This document contains no calculations or measurements, only machine-learned estimates of what each named method would give. Some random noise has been added.

If ML-estimated HSE06 is used for a Ba_In-Sb_O pair in bixbyite In₂O₃, the resulting binding energy (positive if they attract) (between neutral defects) is 1.56 eV.
Using ML-estimated r2SCAN, we find that the energy of segregation (dopant at the optimal interface site minus dopant in the semiconductor) for the Nb$_3$Ge/Ge(111) interface with the Ni_i defect (remark: an idealized interface) is -1.64 eV.
As for the LaSi/Ge(110) interface with substitutional Se (remark: an idealized interface), the bulk-to-interface transfer energy (dopant energy at the best interface site minus that in the semiconductor) with ML-estimated r2SCAN comes out at -3.16 eV.
The ML-estimated HSE06 number for the binding energy E$_{b}$ for neutral defects (isolated defects minus complex) of a Pt interstitial adjacent to a Ru interstitial (Pt$_\text{i}$–Ru$_\text{i}$) in ZnTe (F-43m) is about 1.0 eV.
